Within ML-r2SCAN, ThNi₂Mg₂ (space group No. 70) is found to have a CIELAB lightness L* of 79.8.